README: all listed values are machine-learned estimates of what the stated method would give and should not be cited as calculations or measurements. Some random noise has been added.

ML-predicted r2SCAN dopant segregation energy (best interface site relative to the semiconductor interior, negative if the interface is preferred) for an interface between ScRh3 and Si(001) containing Mo at an interstitial site (remark: an idealized interface): about -2.9 eV.
We report the ML-predicted r2SCAN minimum segregation energy (interface minus semiconductor interior, at the most favourable site) for a substitutional Te atom at the boundary between SiGe(001) and a film of V5Si3 (remark: an idealized interface) as -3.2 eV.
The short answer is that the ML-predicted r2SCAN dopant segregation energy for a single Si atom replacing Ge at the Ge(001) face beneath a layer of Tl (remark: an idealized interface) is about 0.1 eV.
Entry for a single Li interstitial in the interfacial region of HfOs/Si(110) (remark: an idealized interface): ML-predicted r2SCAN interfacial dopant segregation energy = -0.1 eV.
ML-predicted r2SCAN | the NbS/Si(001) interface with Au at an interstitial site (remark: an idealized interface) | segregation energy per atom (most stable interface position minus a position inside the semiconductor) | -2.2 eV
